# Learned estimates of DFT results for materials that may not exist (not first-principles results)

[ML-r²SCAN] YAl3(LaSe3)4 in R32: in-plane (ab) hole effective mass = 1.24 m0
[ML-r2SCAN+rVV10] LaSrAs2Se6 in P21/c, #14: C12 = 29 GPa